{"compound": "melt-quenched amorphous Si31Ta3.8O52.1N13", "method": "ML-r2SCAN", "remark": "a learned potential made the glass", "predicted E_gap (incl. tail states) [eV]": 2.71}
{"compound": "Zr6PdAl", "space_group": "I4/mmm", "method": "ML-r2SCAN", "E_form [eV/atom]": -0.27}
{"compound": "Ba3PdSb2", "space_group": "Pnma", "method": "ML-r2SCAN", "bulk modulus K [GPa]": 32.5}
{"compound": "monolayer WSi2N4 on Cu(100)", "method": "ML-r2SCAN+rVV10 with HSE06 band edges", "remark": "this method failed a lab check", "n-type Schottky barrier height [eV]": 0.69}
{"compound": "Hf2PTe2 (2L)", "method": "ML-r2SCAN+rVV10", "remark": "this method failed a lab check", "ideal work of separation [J/m^2]": 0.355}
{"compound": "MgSc2O4", "space_group": "R-3m", "system": "neutral vacancy on the scandium sublattice, Sc-rich regime", "method": "ML-r2SCAN", "defect formation energy [eV]": 13.12}
{"compound": "AgAm3", "space_group": "P63/mmc", "system": "(0001) surface", "method": "ML-r2SCAN", "vacuum work function [eV]": 3.05}
{"compound": "CdS0.4375Se0.5625/In0.8125Al0.1875As0.3125Sb0.6875 heterojunction grown on GaAs0.625Sb0.375(001)", "method": "ML-HSE06+SOC", "remark": "this method failed a lab check", "conduction band step from CdS0.4375Se0.5625 to In0.8125Al0.1875As0.3125Sb0.6875 [eV]": 0.47}
{"compound": "(0001) La5Pb3Se surface", "space_group": "P6_3/mcm", "method": "ML-PBEsol", "surface formation energy [J/m^2]": 0.87}
{"compound": "(100) Ir3Zn2P4 surface", "space_group": "C2/m", "method": "ML-r2SCAN+rVV10", "vacuum work function [eV]": 4.88}
{"compound": "Ba3Ga2Si3O12", "space_group": "Ia-3d", "system": "Ga and Si on each other's sites, charge: 0", "method": "ML-r2SCAN", "site-exchange energy for two neighboring atoms [eV]": 1.08}
{"compound": "Fm-3m LaMg3(100) on a P-43m Cu3TaSe4(100) substrate", "method": "ML-r2SCAN+rVV10 with HSE06 band edges", "remark": "this method failed a lab check", "n-type Schottky barrier height [eV]": 0.64}
{"compound": "TiAs2O6", "space_group": "R3", "method": "ML-HSE06", "high-frequency dielectric constant": 3.76}
{"compound": "Y2Mo2O7", "space_group": "I4_1/a", "system": "yttrium–molybdenum anti-site defect pair, charge: 0", "method": "ML-r2SCAN+U", "site-exchange energy for two neighboring atoms [eV]": 2.27}
{"compound": "a-SiO2–K2O–P2O5 (70.1 mol% SiO2, 20.1 mol% K2O, 9.7 mol% P2O5)", "method": "ML-r2SCAN+rVV10", "remark": "a learned potential made the glass", "modulus of elasticity in tension [GPa]": 35.5}
{"compound": "(121) Sn7GeO16 surface", "space_group": "C2", "method": "ML-r2SCAN", "surface formation energy [J/m^2]": 1.36}
{"compound": "Pt2SnSi2", "space_group": "P6_3/mmc", "system": "neutral vacancy on the platinum sublattice, Pt-rich regime", "method": "ML-r2SCAN", "defect formation energy [eV]": 2.48}
{"compound": "La2CuAlO6", "space_group": "P2_1/c", "method": "ML-r2SCAN", "remark": "without LO-TO splitting", "highest optical phonon frequency at Γ [cm^-1]": 688}
{"compound": "single-layer WSSe (S side down) contacted by Y(10-10)", "method": "ML-r2SCAN+rVV10 with HSE06 band edges", "remark": "this method failed a lab check", "n-type Schottky barrier height [eV]": 0.76}
{"compound": "single-layer GeSe contacted by Rh(100)", "method": "ML-r2SCAN+rVV10", "Wad (unrelaxed) [J/m^2]": 3.73}
{"compound": "PbSnO3/LaScO3 heterojunction grown on Ca0.5Pb0.5HfO3(001)", "method": "an ML model of a dielectric-dependent hybrid+SOC", "remark": "this method failed a lab check", "valence band step from LaScO3 to PbSnO3 [eV]": 0.54}
{"compound": "Sr6VP3O16", "space_group": "C2", "method": "ML-HSE06", "modulus of elasticity in shear [GPa]": 37.0}
{"compound": "V3PtC", "space_group": "Imma", "system": "C migration by the vacancy mechanism, path: the easiest", "method": "ML-r2SCAN on a learned potential's paths", "barrier height for migration [eV]": 3.10}
{"compound": "Sr0.5Pb0.5SnO3/SrZrO3 heterojunction grown on SrHfO3(001)", "method": "an ML model of a dielectric-dependent hybrid+SOC", "remark": "this method failed a lab check", "conduction band step from Sr0.5Pb0.5SnO3 to SrZrO3 [eV]": 1.81}